Estimates from a network trained on simulations for possibly hypothetical materials (not calculations):

At the ML-r2SCAN+rVV10 with HSE06 band edges level, the N_Se defect in Al2Se5 (C2/m) (at the chemical potential limit most favorable to the defect) (remark: further charges may be stable) shows a formation energy with the Fermi level at midgap of 1.96 eV.
According to ML-r2SCAN with HSE06 band edges, the F_O defect in ordered Ga0.5Al1.5O3 (R-3) (at the chemical potential limit most favorable to the defect) (remark: further charges may be stable) has a formation energy with the Fermi level at midgap of 0.55 eV.
At the ML-r2SCAN+rVV10 with HSE06 band edges level, Sb on Te's site in BaTe (Fm-3m) (in the growth that favours it most) (remark: further charges may be stable) shows a formation energy with the Fermi level at midgap of 0.78 eV.
At the ML model of the study of a defect (r2SCAN, against HSE06's band edges) level, the H_i defect in polar orthorhombic ZrO2 (remark: further charges may be stable) shows a defect formation energy at mid-gap under the most favorable growth conditions of 0.99 eV.
According to ML-r2SCAN+rVV10 with HSE06 band edges, the Al_i defect in SrAl4S7 (Pmn21) (at the chemical potential limit most favorable to the defect) (remark: further charges may be stable) has a formation energy with the Fermi level at midgap of 1.29 eV.
At the ML-r2SCAN with HSE06 band edges level, F on Se's site in SrCuScSe2S (Cmcm) (in the growth that favours it most) (remark: further charges may be stable) shows a formation energy with the Fermi level at midgap of 1.50 eV.
At the ML-r2SCAN with HSE06 band edges level, interstitial H in Ca2AgBiS4 (Fmm2) (in the growth that favours it most) (remark: further charges may be stable) shows a formation energy with the Fermi level at midgap of 1.17 eV.
According to ML-r2SCAN with HSE06 band edges, the Sc_Ca defect in Ca4Al2Si2O11 (C2) (at the chemical potential limit most favorable to the defect) (remark: further charges may be stable) has a formation energy with the Fermi level at midgap of 0.45 eV.
According to ML-r2SCAN with HSE06 band edges, the Sc_Y defect in Y2O2S (P-3m1) (at the chemical potential limit most favorable to the defect) (remark: further charges may be stable) has a formation energy with the Fermi level at midgap of 0.36 eV.
According to an ML model of the study of a defect (r2SCAN, against HSE06's band edges), the Co_N defect in BeN2 (P43212) (remark: further charges may be stable) has a defect formation energy at mid-gap under the most favorable growth conditions of 4.90 eV.
At the ML model of the study of a defect (r2SCAN, against HSE06's band edges) level, the F_i defect in Hf3GeO8 (P-43m) (remark: further charges may be stable) shows a defect formation energy at mid-gap under the most favorable growth conditions of 2.29 eV.
According to ML-r2SCAN with HSE06 band edges, the N_O defect in Na5Nd4Si4O16F (I-4) (at the chemical potential limit most favorable to the defect) (remark: further charges may be stable) has a formation energy with the Fermi level at midgap of 1.59 eV.
At the ML-r2SCAN with HSE06 band edges level, the V_O defect in NiIn2O4 (Fd-3m) (at the chemical potential limit most favorable to the defect) (remark: further charges may be stable) shows a formation energy with the Fermi level at midgap of 0.01 eV.
According to ML-r2SCAN with HSE06 band edges, the Sr_Te defect in double perovskite Sr2CuTeO6 (at the chemical potential limit most favorable to the defect) (remark: further charges may be stable) has a formation energy with the Fermi level at midgap of 5.03 eV.
At the ML model of the study of a defect (r2SCAN, against HSE06's band edges) level, the Nb_Ti defect in Cs2CdTiO4 (I-4) (remark: further charges may be stable) shows a defect formation energy at mid-gap under the most favorable growth conditions of -0.26 eV.
At the ML-r2SCAN with HSE06 band edges level, interstitial Sr in Ra5SrO6 (C2/m) (in the growth that favours it most) (remark: further charges may be stable) shows a formation energy with the Fermi level at midgap of 1.26 eV.